ML-r2SCAN+rVV10 predicts that P63/mmc LiO(11-20) on I4/mmm Sr2TiO4(001) (remark: this method failed a lab check) has an ideal work of separation of 1.02 J m-2.
ML-r2SCAN+rVV10 gives a Gd₂BiO₂ (001) (I4/mmm)/Ga₂AsP (001) (P4̄m2) [zincblende (100)] stack (remark: this method failed a lab check) an ideal work of separation of 2.29 J m-2.
ML-r2SCAN+rVV10 predicts that a BaO (100) (Fm3̄m)/CsS (010) (Immm) stack, coincidence cell 2 (remark: this method failed a lab check) has an ideal work of separation of 0.27 J m-2.
ML-r2SCAN+rVV10 predicts that P63/mcm Hf5Ge3(0001) on Fm-3m Al(111) (remark: this method failed a lab check) has an ideal work of separation of 2.81 J m-2.